Surrogate-model predictions

At the ML-estimated HSE06 level, a N_i interstitial beside Al replacing a Hf atom in monoclinic HfO2 (remark: shallow levels aren't counted) shows a ε(+1/0) above the valence band maximum of 2.59 eV. At the surrogate HSE06 level, Ca substituting for In directly beside Al substituting for In in c-In2O3 shows a binding energy associated with Al_In(+1) + Ca_In(0) → Al_In–Ca_In(+1) of 0.53 eV. According to estimated HSE06, one Li atom in an interstitial position directly beside the Cr_i defect in silicon (remark: shallow levels aren't counted) has a transition level above valence band (+2/+1) of 0.63 eV. At the estimated HSE06 level, the Al_Hf-Ta_Zr pair in Hf0.5Zr0.5O2 in hafnia's polar orthorhombic form, with Hf and Zr in alternate (001) planes shows an energy lowering upon pairing, Al_Hf(-1) + Ta_Zr(0) → Al_Hf–Ta_Zr(-1) of 0.11 eV.